Estimated by a model fitted to DFT

crystal & method & remark & result \\
\hline
TmMg (110) [Pm$\bar{3}$m]/ScSe (100) [Fm$\bar{3}$m] stack & ML-estimated r2SCAN+rVV10 & - & separation work 1.48 J/m2 \\
P63/mmc Ti3AlC2(0001) on R-3m RbLaSe2(0001) & ML-estimated r2SCAN+rVV10 & this method failed a lab check: work of separation & separation work 0.33 J/m2 \\
Ni$_{2}$B (101) [I4/mcm]/In$_{2}$Ge$_{2}$O$_{7}$ (010) [C2/m] stack & ML-estimated r2SCAN+rVV10 & this method failed a lab check: work of separation & separation work 1.81 J/m2 \\
Fd-3m HfMo2(111) on Fm-3m Li2Te(111) & ML-estimated r2SCAN+rVV10 & this method failed a lab check: work of separation & separation work 1.32 J/m2 \\
VNi$_{3}$ (001) [I4/mmm]/RuGa$_{2}$ (010) [Fddd] stack & ML-estimated r2SCAN+rVV10 & this method failed a lab check: work of separation & separation work 3.98 J/m2 \\
HfW$_{2}$ (100) [Fd$\bar{3}$m]/ZnGa$_{2}$Se$_{4}$ (001) [I$\bar{4}$] stack & ML-estimated r2SCAN+rVV10 & this method failed a lab check: work of separation & separation work 3.88 J/m2 \\
Sr$_{2}$Nb$_{2}$O$_{7}$ (010) [Cmc2$_{1}$]/SrHfO$_{3}$ (010) [Pnma] stack & ML-estimated r2SCAN+rVV10 & - & separation work 1.26 J/m2 \\
ZrGeO$_{4}$ (001) [I4$_{1}$/a]/HgCdO$_{2}$ (11$\bar{1}$) [C2/m] stack & ML-estimated r2SCAN+rVV10 & - & separation work 1 J/m2 \\
interface between AgMg (110) and LiYF$_{4}$ (101) & ML-estimated r2SCAN+rVV10 & this method failed a lab check: a work of adhesion's change between two substrates & ideal work of separation (W$_{sep}$) 0.54 J/m2 \\
Pnma Pt2Ge3(100) on I41/amd YPO4(100) & ML-estimated r2SCAN+rVV10 & this method failed a lab check: work of separation & separation work 0.73 J/m2 \\
P63/mmc La(0001) on Fm-3m InTe(111) & ML-estimated r2SCAN+rVV10 & - & separation work 2.01 J/m2 \\
LaMg$_{2}$ (111) [Fd$\bar{3}$m]/MgF$_{2}$ (101) [P4$_{2}$/mnm] stack & ML-estimated r2SCAN+rVV10 & this method failed a lab check: work of separation & separation work 0.7 J/m2 \\
YNi$_{2}$ (111) [Fd$\bar{3}$m]/BaNb$_{4}$O$_{6}$ (001) [P4/mmm] stack & ML-estimated r2SCAN+rVV10 & - & separation work 2.7 J/m2 \\
P42/mnm Ti2N(110) on Fm-3m KBr(100) & ML-estimated r2SCAN+rVV10 & this method failed a lab check: work of separation & separation work 0.6 J/m2 \\
Ti$_{3}$Al (0001) [P6$_{3}$/mmc]/Li$_{2}$S (110) [Fm$\bar{3}$m] stack & ML-estimated r2SCAN+rVV10 & this method failed a lab check: work of separation & separation work 1.3 J/m2 \\
PdTe$_{2}$ (0001) [P$\bar{3}$m1]/AuSn$_{4}$ (110) [Ccce] stack & ML-estimated r2SCAN+rVV10 & - & separation work 0.63 J/m2 \\